Au in an interstitial position (Au_i) in monoclinic AgCu2TaTe2S2 [P2, no. 3] was studied in an ML model of the study of a defect (r2SCAN, against HSE06's band edges) (remark: further charges may be stable), where its E_form (mid-gap Fermi level, growth conditions favoring the defect) equals 1.46 eV. Within ML-r2SCAN+rVV10 with HSE06 band edges, a F substitutional on O (FO) in smirnite (Bi2O2(TeO3)) (under the most favorable growth conditions for the defect) (remark: further charges may be stable) is found to have a defect formation energy with EF halfway between the VBM and CBM of -0.25 eV. Within ML-r2SCAN with HSE06 band edges, interstitial Li (Li_i) in cubic Li6NI3 [Fm-3m, no. 225] (under the most favorable growth conditions for the defect) (remark: further charges may be stable) is found to have a defect formation energy with EF halfway between the VBM and CBM of -0.17 eV. Within ML-r2SCAN with HSE06 band edges, antisite Sr on the Mg sublattice (SrMg) in trigonal SrMg2As2 [P-3m1, no. 164] (under the most favorable growth conditions for the defect) (remark: further charges may be stable) is found to have a defect formation energy with EF halfway between the VBM and CBM of 1.03 eV.